Values estimated by a neural network

formula & symmetry & system & method & remark & result \\
\hline
Ti$_9$SbO$_{17}$ & P6/mmm & - & ML-r2SCAN+rVV10 & - & formation energy -3.06 eV atom⁻¹ \\
amorphous Sc oxynitride with 81% N & - & - & ML-DFT (r2SCAN) & a learned potential made the glass & DC dielectric constant 23.4 \\
Zr-Al-In-Co compound Zr$_{17}$Al$_8$In$_3$Co & P4/mmm & - & ML-DFT (r2SCAN) & - & shear modulus 58 GPa \\
monoclinic Ba$_2$BiTaO$_6$ & - & F$_\text{O}$ & ML-DD-RSH-CAM & further charges may be stable & (1+/0) charge transition level above the VBM 3.61 eV \\
amorphous H32Pt27Si24N17 at 2.577 g/cm³ & - & - & ML-DFT (r2SCAN) & a learned potential made the glass & DC dielectric constant 13.0 \\
Ti-In-Fe-Pd compound TiInFe$_{15}$Pd$_9$ & I2$_1$2$_1$2$_1$ & - & ML-DFT (r2SCAN) & - & shear modulus 53 GPa \\
Ba4Lu4S2O11 & C2/m & - & ML-DFT (r2SCAN) & without LO-TO splitting & maximum zone-center phonon frequency (no LO-TO splitting) 860 1/cm \\
scandium orthovanadate (ScVO$_4$) & I4$_1$/a & Si$_\text{V}$, at the chemical potential limit most favorable to the defect & ML-r2SCAN with HSE06 band edges & further charges may be stable & formation energy with the Fermi level at midgap 0.72 eV \\
BeTe(001) with a Zr$_6$FeAl$_2$ overlayer & - & - & ML-r2SCAN with HSE06 band edges & this method failed a lab check & n-SBH 1.55 eV \\
YSc2As3 & Immm & - & ML-DFT (r2SCAN) & - & predicted band gap 0.00 eV \\
monolayer SnSe$_2$ on an Ag(111) electrode & - & - & ML-r2SCAN+rVV10 & - & rigid work of separation 1.04 J m⁻² \\
zirconium cobalt silicide ZrCo$_2$Si$_2$ & I4/mmm & Co and Si on each other's sites, charge: 0 & ML-DFT (r2SCAN) & - & formation energy of a pair of neighbouring anti-site defects 2.80 eV \\
amorphous Mg-doped Ta$_2$O$_5$ (4 cation % Mg) & - & - & ML-r2SCAN+rVV10 & a learned potential made the glass & ΔE$_f$ -3.03 eV atom⁻¹ \\
GeTaP$_2$ & P6$_3$/mmc & Ge and Ta on each other's sites, charge: 0 & ML-DFT (r2SCAN) & - & formation energy of a pair of neighbouring anti-site defects 3.30 eV \\
a-Al-Ga-Zn-Sn-O (cation ratio Al:Ga:Zn:Sn = 44:25:18:13) & - & - & ML-r2SCAN+rVV10 & a learned potential made the glass & tensile modulus 129 GPa \\
MnCd$_4$Ge$_3$O$_{12}$ & R$\bar{3}$ & - & ML-r2SCAN, averaged at 300 K, over all directions & - & average effective mass of holes 4.4 m₀ \\